Approximate values from a learned model for known or invented materials (not first-principles results).

Hf7Zr(CN2)4N8 [#156] was studied in ML-r2SCANh, where its formation energy equals -1.3 eV/atom.
Within ML-DFT-r2SCAN, AgSm2OsO6 [#114] is found to have a formation energy of -2.3 eV/atom.
Rb3Ca2PaBr8Cl3 [#19] was studied in ML-r2SCAN+rVV10, where its formation energy equals -2.2 eV/atom.
Within ML-DFT-r2SCAN, Rb3AgI2 [#164] is found to have a formation energy of -1.1 eV/atom.